## TaPt3 (Pm-3m), neutral vacancy on the Ta sublattice (VTa), at the Ta-rich extreme
ML-r²SCAN results
formation energy: -0.16 eV

## orthorhombic palladium monogermanide (111)/rhombohedral RbPrSe2(10-14)
ML-r²SCAN+rVV10 results
remark: this method failed a lab check
work of separation: 0.90 J/m²

## KNaGa2Fe2Br12 (I4mm)
ML-r²SCAN+U+rVV10 results
estimated band gap: 2.83 eV

## bilayer GePd2Te4
ML-r²SCAN+rVV10 results
remark: this method failed a lab check
work of separation: 0.492 J/m²

## SrS3 (Aea2), F on S's site
ML-r²SCAN+rVV10 with HSE06 band edges results
remark: further charges may be stable
transition level above valence band (0/-1): 0.20 eV

## nickel germanide (111)/cobalt(0001) interface
ML-r²SCAN+rVV10 results
remark: this method failed a lab check
work of separation: 3.22 J/m²

## In0.6875Ga0.3125As/AlSb on InP(110)
ML-HSE06+SOC results
remark: this method failed a lab check
electron barrier from the first layer into the second: 0.81 eV

## Gd3CuGeS7 (P63), (11-20) surface, from the bulk band edges
ML-r²SCAN+rVV10 results
ionization energy: 4.53 eV

## In2TeS5 (P21/c), (100) surface, from the bulk band edges
ML-HSE results
ionization energy: 6.61 eV

## silicon(001)/osmium diboride interface, with segregated In
ML-r²SCAN with HSE06 band edges results
remark: this method failed a lab check
electron barrier: 0.53 eV

## Sc3SiAl3 (Imm2)
ML-r²SCAN results
plasma frequency: 3.51 eV

## MgNb2Si (R-3m)
ML-r²SCAN results
plasma frequency: 4.23 eV

## amorphous 79.1SiO2–13Ta2O5–7.9SrO (mol%)
ML-r²SCAN results
remark: a learned potential made the glass
estimated gap with tail states: 3.97 eV

## Zr2Ta3BeNb3B11 (P4/mmm)
ML-r²SCAN results
bulk modulus: 269 GPa

## strontium orthotitanate (001)/molybdenum(110) interface
ML-r²SCAN+rVV10 results
remark: this method failed a lab check
work of separation: 1.24 J/m²

## silica with a BeMn overlayer
ML-r²SCAN results
remark: a learned potential made the glass
unrelaxed work of separation: 1.56 J/m²

## CoBi3 (Pnma)
ML-r²SCAN results
phonon-limited resistivity at 300 K: 102 μΩ cm

## Mg2GeSe4 (Pnma), P on Se's site
ML-r²SCAN with HSE06 band edges results
remark: further charges may be stable
transition level above valence band (0/-1): 1.00 eV

## zirconia with a crystalline V3WN4 overlayer
ML-r²SCAN results
remark: a learned potential made the glass
unrelaxed work of separation: 2.13 J/m²

## HfZr2O6 (P21/c), vacancy-mediated O self-diffusion, ion charge: -2, path: the easiest
ML-HSE06 on a learned potential's paths results
migration barrier: 0.77 eV

## Y5PdSe4 (C2/m), (001) surface
ML-RPBE results
adsorption energy of O by RPBE: -2.40 eV

## LiTlCaF6 (Amm2)
ML-r²SCAN results
electron effective mass: 0.81 electron masses

## amorphous 57.1ZnO–22.1Ga2O3–20.7In2O3 (mol%)
ML-r²SCAN+rVV10 results
remark: a learned potential made the glass
formation energy: -1.77 eV/atom

## B19Co39Fe42 glass
ML-r²SCAN results
remark: a learned potential made the glass
formation energy: 0.02 eV/atom

## NiCr2O4 (P43212), (101) surface
ML-BEEF-vdW, on RPBE's structures results
adsorption energy of OH by BEEF-vdW: -1.01 eV

## Fm-3m PbS(100) on Fm-3m Ba2MgWO6(100)
ML-r²SCAN+rVV10 results
remark: this method failed a lab check
work of separation: 1.24 J/m²

## HfV2MoO10 (Pc)
ML-r²SCAN+rVV10 results
formation energy: -2.66 eV per atom

## Ti10ON10 (R-3m)
ML-r²SCAN results
shear modulus: 175 GPa

## Ge0.54Hf0.28Ti0.1Bi0.08O1.96 glass
ML-r²SCAN+rVV10 results
remark: a learned potential made the glass
formation energy: -2.42 eV/atom

## Lu2O2(O2) (C2/m), F substituting for O (FO)
ML-r²SCAN with HSE06 band edges results
remark: further charges may be stable
transition level above valence band (+1/0): 1.80 eV

## O6H8N10 (P21/c)
ML-HSE results
estimated band gap: 4.35 eV

## lanthanum scandate/LaAl0.5Sc0.5O3 heterojunction on Ba0.5Pb0.5TiO3(001)
an ML model of a dielectric-dependent hybrid+SOC results
remark: this method failed a lab check
hole barrier from the first layer into the second: 0.04 eV